# Properties predicted by machine learning

formula  space group  method  remark  result
hexagonal NdCo3Ga2 (30-31)  P6/mmm  ML-r2SCAN meta-GGA  -  E_surf 1.56 J m-2
C16H18Se2  P-1  ML-r2SCAN, averaged at 300 K, over all directions  -  mean hole effective mass mh* 4.0 mₑ
tetragonal SrGe2P2  P42mc  ML-r2SCAN meta-GGA  -  CBM effective mass 0.43 mₑ
amorphous Te–S (47 at.% Te and 53 at.% S)  -  ML-r2SCAN with HSE06's shift  a learned potential made the glass; this method failed a lab check  predicted Tauc-plot optical bandgap 0.75 eV
triclinic SrCaCu(PO4)2  P-1  ML-r2SCAN meta-GGA  -  isotope-pure κph at room temperature, averaged over directions (BTE, r2SCAN) 2.70 W/mK
trigonal Zn4Cu2Pd4PtAu  P-3m1  ML-r2SCAN meta-GGA  -  plasma frequency ωp 6.16 eV
cubic Th8Pd  Fm-3m  ML-r2SCAN meta-GGA  -  plasma frequency ωp 4.50 eV
YTi7Si3  R-3m  ML-r2SCAN meta-GGA  -  orientation-averaged linear expansion coefficient α(300 K) 8.0 10⁻⁶/K